Estimates for ideal, clean interfaces

{"formula": "beryllium (0001)/zinc tungstate (010)", "xc": "ML-estimated r²SCAN+rVV10", "remark": "this method failed a lab check: a work of adhesion's change between two substrates", "work of separation [J/m²]": 1.1}
{"formula": "CuAu-type NbIr (110)/cubic germanium (111) stack", "xc": "ML-estimated r²SCAN+rVV10", "remark": "this method failed a lab check: work of separation", "work of separation [J/m²]": 3.2}
{"formula": "full-Heusler Co2FeAl (100)/tetragonal calcium peroxide (001) stack", "xc": "ML-estimated r²SCAN+rVV10", "remark": "this method failed a lab check: work of separation", "work of separation [J/m²]": 5.28}
{"formula": "Pm-3m YPt3(110) on I4/mcm W5Si3(110)", "xc": "ML-estimated r²SCAN+rVV10", "work of separation [J/m²]": 4.65}
{"formula": "full-Heusler Co2FeAl (100)/orthorhombic dicalcium germanide (001) stack", "xc": "ML-estimated r²SCAN+rVV10", "remark": "this method failed a lab check: work of separation", "work of separation [J/m²]": 2.39}
{"formula": "B32 LiGa (100)/titanium dioxide (101) (P42/mnm) stack", "xc": "ML-estimated r²SCAN+rVV10", "remark": "this method failed a lab check: work of separation", "work of separation [J/m²]": 1.47}
{"formula": "fcc copper (110)/cubic ScPt3 (100) stack", "xc": "ML-estimated r²SCAN+rVV10", "work of separation [J/m²]": 3.46}
{"formula": "bct indium (110)/cubic lead sulfide (110) stack", "xc": "ML-estimated r²SCAN+rVV10", "remark": "this method failed a lab check: work of separation", "work of separation [J/m²]": 0.63}